Estimates for ideal, clean interfaces

tungsten carbide-structured MoC(10−10) with a Cr(110) overlayer | ML-r2SCAN+rVV10 (remark: this method has passed no lab check, and failed one on pairs that react) | work of separation: 5.3 J/m²
Ti(0001) on RuO2(110) (rutile structure) | ML-r2SCAN+rVV10 (remark: this method has passed no lab check, and failed one on pairs that react) | work of separation: 7.17 J/m²
Im-3m Cs(110) on P4/nmm ZrSiSe(001) | ML-r2SCAN+rVV10 | work of separation: 0.81 J/m²
Fm-3m TbAs(100) on Pnma NiSi(011) | ML-r2SCAN+rVV10 | work of separation: 1.66 J/m²
C(110) (diamond type) with a Cu(001) overlayer | ML-r2SCAN+rVV10 (remark: this method failed its lab check) | work of separation: 3.29 J/m²
cubic LaH2(111)/fcc Al(100) interface | ML-r2SCAN+rVV10 | work of separation: 1.55 J/m²
P4/nmm InBi(001) on Pm-3m MgPd(110) | ML-r2SCAN+rVV10 | work of separation: 1.04 J/m²
zircon-type CaCrO4(101)/cubic MgS(100) interface | ML-r2SCAN+rVV10 | work of separation: 0.59 J/m²
orthorhombic MoP2(111)/cubic YPd3(110) interface | ML-r2SCAN+rVV10 | work of separation: 2.9 J/m²
rhombohedral Bi(01-12)/TaN(11-20) (P-62m) interface | ML-r2SCAN+rVV10 | work of separation: 0.7 J/m²
hexagonal SrPd5(11-21)/tetragonal Sr2ZnN2(110) interface | ML-r2SCAN+rVV10 (remark: this method failed a lab check: work of separation) | work of separation: 1.62 J/m²
cubic YMg(100)/rock-salt LiF(100) interface | ML-r2SCAN+rVV10 (remark: this method failed a lab check: work of separation) | work of separation: 0.48 J/m²
rock salt-structured ZrC(110) with a CoAl(110) overlayer | ML-r2SCAN+rVV10 (remark: this method has passed no lab check, and failed one on pairs that react) | work of separation: 3.79 J/m²
tetragonal TiGa3(101)/monoclinic HfO2(11-1) interface | ML-r2SCAN+rVV10 (remark: this method failed a lab check: work of separation) | work of separation: 1.12 J/m²
bcc Ta(111)/cubic TaIr3(111) interface | ML-r2SCAN+rVV10 | work of separation: 4.86 J/m²
P63/mmc Tc(0001) on P-6m2 MoP(10-10) | ML-r2SCAN+rVV10 | work of separation: 4.28 J/m²
δ-NbN(100)/CsCl-type NdZn(110) interface | ML-r2SCAN+rVV10 | work of separation: 2.02 J/m²
hexagonal SrPd5(10-10)/trigonal Ho2O2Se(0001) interface | ML-r2SCAN+rVV10 (remark: this method failed a lab check: work of separation) | work of separation: 1.28 J/m²
cubic YP(100)/AlB2-type YSi2(10-10) interface | ML-r2SCAN+rVV10 | work of separation: 1.04 J/m²
orthorhombic AlGaN2(010) [wurtzite (10-10)]/orthorhombic SrCaSi(100) interface | ML-r2SCAN+rVV10 | work of separation: 1.82 J/m²
orthorhombic ZrGe2(010)/cubic InP(110) interface | ML-r2SCAN+rVV10 (remark: this method failed a lab check: work of separation) | work of separation: 1.54 J/m²
monoclinic TaSe3(10-2)/cubic BaTe(100) interface | ML-r2SCAN+rVV10 (remark: this method failed a lab check: work of separation) | work of separation: 0.37 J/m²
half-Heusler NbFeSb(110)/orthorhombic MgTe2O5(110) interface | ML-r2SCAN+rVV10 | work of separation: 1.93 J/m²
P-3m1 CaCd2P2(0001) on Fm-3m ZrO2(111) | ML-r2SCAN+rVV10 | work of separation: 0.65 J/m²